# Approximate values from a learned model for materials that may not exist (not calculations)

HgMnF6 [R-3], (0001) surface; ML-r²SCAN+U; valence band maximum below the vacuum level 9.35 eV
(211) Th4GeBi2As surface [P4/mmm, no. 123]; ML-r²SCAN+rVV10; specific surface energy 1.11 J/m²
In0.1875Al0.25Ga0.5625As/GaAs1−xSbx (x = 0.5625) heterojunction, pseudomorphic on In0.6875Al0.3125P(001); ML-HSE06 + spin-orbit coupling (remark: this method failed a lab check); VBO (In0.1875Al0.25Ga0.5625As − GaAs0.4375Sb0.5625) -0.72 eV
Sr13Fe3Bi3O4 [P4mm, no. 99]; ML-r²SCAN; bulk elastic modulus 42.3 GPa
a-Si–Te–Se (27 at.% Si, 59 at.% Te and 14 at.% Se); ML-r²SCAN+D3 (remark: a learned potential made the glass); formation energy -0.05 eV/atom
EuHgCl2 [P2221]; ML-r²SCAN+rVV10; predicted band gap 0.04 eV
Au3Ga/amorphous SiO2; ML-r²SCAN (remark: a learned potential made the glass); unrelaxed work of separation 0.14 J/m²
CaLuTlO4 [Pnma, no. 62]; ML-HSE06; formation energy -2.38 eV/atom